Machine-learning estimates, not calculations

ML-r²SCAN+rVV10 gives hexagonal Zr(10-10)/tetragonal Pd4S(001) a work of separation of 5 J/m². ML-r²SCAN+rVV10 gives cubic YPt3(110)/B2 PrMg(110) a work of separation of 4.2 J/m². ML-r²SCAN+rVV10 predicts that hexagonal Ti5Si3(0001)/rhombohedral Th3N4(0001) (remark: this method failed a lab check: work of separation) has a work of separation of 2.2 J/m². ML-r²SCAN+rVV10 gives tetragonal TiSb2(112)/bcc Nb(110) a work of separation of 3.1 J/m². ML-r²SCAN+rVV10 predicts that hexagonal BaAg5(0001)/orthorhombic Fe3C(010) has a work of separation of 2.5 J/m². ML-r²SCAN+rVV10 predicts that fcc Cu(100)/tetragonal K2HgO2(001) (remark: this method failed a lab check: work of separation) has a work of separation of 0.4 J/m². ML-r²SCAN+rVV10 gives cubic PbSe(100)/trigonal ZrS2(0001) a work of separation of 0.4 J/m². ML-r²SCAN+rVV10 predicts that Fm-3m Co(100) on Fm-3m CoSi2(111) has a work of separation of 3.9 J/m².